formula & method & intergranular segregation free energy [eV] \\
\hline
Zn impurity in Ag at T = 500 K & ML-r2SCAN & -0.14 \\
Te impurity in Ta at T = 750 K & ML-r2SCAN & -0.93 \\
P in Mo at 650 K & ML-r2SCAN & -1.80 \\
Ba impurity in Ta at T = 550 K & ML-r2SCAN & -1.70 \\